- TmBO3 [R-3c]: ML-HSE06 low-frequency dielectric constant 11.2